Surrogate-model predictions

formula, theory, remark, W_sep [J/m²]
YPt3(100) (Pm-3m)/HfSiO4(110) (I41/amd) interface, surrogate r2SCAN+rVV10, this method failed a lab check: work of separation, 1.11
TiGa3(001) (I4/mmm)/Al(100) (Fm-3m) interface, surrogate r2SCAN+rVV10, -, 2.76
Fe(110) on HfSi2(111) (C49 structure), surrogate r2SCAN+rVV10, "this method has passed no lab check, and failed one on pairs that react", 4.01
P4132 Mo3Al2C(100) on Cmce P(010), surrogate r2SCAN+rVV10, this method failed a lab check: work of separation, 1.69
NdZn(110) (Pm-3m)/Ba2CaWO6(112) (I4/m) interface, surrogate r2SCAN+rVV10, this method failed a lab check: work of separation, 1.5
SrSn(010) (Cmcm)/Co2Si(101) (Pnma) interface, surrogate r2SCAN+rVV10, -, 1.83
TaSi2(0001) (P6422)/YbSi2(11-20) (P6/mmm) interface, surrogate r2SCAN+rVV10, -, 2.37
Au(100) (Fm-3m)/CuInSe2(103) (I-42d) interface, surrogate r2SCAN+rVV10, this method failed a lab check: work of separation, 1.35
Pm-3m VRh3(111) on Fm-3m NaI(100), surrogate r2SCAN+rVV10, this method failed a lab check: work of separation, 0.74
Fm-3m Au(110) on P21/m TaSe3(10-2), surrogate r2SCAN+rVV10, -, 0.94
NaRhO2(0001) (R-3m)/Ac2O3(0001) (P-3m1) interface, surrogate r2SCAN+rVV10, -, 0.51
P21/c Pd7Se2(001) on R-3m CdCN2(01-12), surrogate r2SCAN+rVV10, this method failed a lab check: work of separation, 0.84
Mo(110) (Im-3m)/NbN(10-10) (P-6m2) interface, surrogate r2SCAN+rVV10, -, 3.81
Cu(100) (Fm-3m)/WB2(0001) (P63/mmc) interface, surrogate r2SCAN+rVV10, -, 4.51
F-43m BeS(110) on I-42m Zr3GeO8(001), surrogate r2SCAN+rVV10, -, 1.12
YPd3(111) (Pm-3m)/RuAl(100) (Pm-3m) interface, surrogate r2SCAN+rVV10, -, 3.72
Pb(001)/SrSnO3(001) interface, surrogate r2SCAN+rVV10, this method failed a lab check: a work of adhesion's change between two substrates, 0.81
FeSn(0001) (P6/mmm)/BeO(0001)A (P63mc) interface, surrogate r2SCAN+rVV10, this method failed a lab check: work of separation, 2.76
V(110) (Im-3m)/Ti3Al(0001) (P63/mmc) interface, surrogate r2SCAN+rVV10, -, 4.73
GdSb(100) (Fm-3m)/Mo3Ge(100) (Pm-3n) interface, surrogate r2SCAN+rVV10, -, 2.66
NdSe(100) (Fm-3m)/ThSe(100) (Fm-3m) interface, surrogate r2SCAN+rVV10, -, 1.45
VRh3(100) (Pm-3m)/YTaO4(001) (P2/c) interface, surrogate r2SCAN+rVV10, this method failed a lab check: work of separation, 2.4
ZrN(100) (Fm-3m)/Rh(110) (Fm-3m) interface, surrogate r2SCAN+rVV10, -, 3.47
P63/mmc Zr(0001) on Fm-3m ScAs(100), surrogate r2SCAN+rVV10, -, 2.67
I4/mmm In(101) on Pbcn BiVO4(001), surrogate r2SCAN+rVV10, this method failed a lab check: work of separation, 0.62
Pt3Sn(111) on B-ended Ta2B(001) (CuAl2 structure), surrogate r2SCAN+rVV10, "this method has passed no lab check, and failed one on pairs that react", 3.64
P4/mmm CuAu(001) on Pnma NiGe(101), surrogate r2SCAN+rVV10, -, 3.12
SrMg(100) (Pm-3m)/LaSF(001) (P4/nmm) interface, surrogate r2SCAN+rVV10, this method failed a lab check: work of separation, 0.97
Nb5B6(010) (Cmmm)/Ti5Si4(001) (P41212) interface, surrogate r2SCAN+rVV10, -, 4.3
Lu(10-11) (P63/mmc)/Zr3AlN(001) (Cmcm) interface, surrogate r2SCAN+rVV10, -, 2.88
Ta(100) (Im-3m)/Si(110) (Fd-3m) interface, surrogate r2SCAN+rVV10, this method failed a lab check: work of separation, 4.36
Im-3m Li(111) on R-3c Ga2O3(0001), surrogate r2SCAN+rVV10, this method failed a lab check: work of separation, 3.03